Estimates, from a fitted model

Columns: ML-estimated volume per atom [Å³]; ML-estimated melting point [K]
KCa2Fe5Ge8O24 12.09 1500
silver rubidium selenide Ag4RbSe3 24.4 1000
lithium sodium vanadium oxide Li2Na3V3O10 12.87 930
Cu5Ge2Se7 21.4 1000
CdSi2S2N2 16.42 1600
CeTlSe2 30.5 1500
CsSb3O5 20.3 960
MnPH6BrO5 11.29 600
Li5EuZnMo5O20 13.97 1200
NiPd3O6 10.69 1300
bismuth telluride Bi7Te10 33.9 860
ruthenium hydride RuH 7.95 1400
lanthanum bismuth tungsten oxide La3BiWO9 14.66 1800
CsErGePbS4 27.0 1300
silver barium scandium fluoride AgBaScF6 14.77 1000
Mn1.071Ag0.02Zn0.0083Hg0.0007Te 26.2 1300
sodium zirconium oxide Na6Zr2O7 13.67 1700
Cs3Hf2Ag3Te7 35.4 1200
LiCrAs2O7 11.61 1400
LaYbGeO5 13.90 2200
K2Sb8O13 18.14 960
H4RhC5IP2S2 16.41 580
SnSe7Br2 28.7 570
Cs2La2Sb6Pb6O25 15.87 1400
cesium magnesium oxide CsMgO2 17.98 1400
SrGe2Br10 34.1 480
Ba2Si3Co 25.1 1400
ZrP4S12 25.3 780
YbB11.8O0.2 8.11 2400
cubic intermetallic NbOs2 (No. 227) 15.45 2700
intermetallic ScTa4In 19.22 2000
ClH2N2O5S2 13.27 340